hexagonal Zr [P63/mmc, hexagonal], Ni in dilute solid solution
functional: ML-r2SCAN
heat of solution from its element: 0.60 eV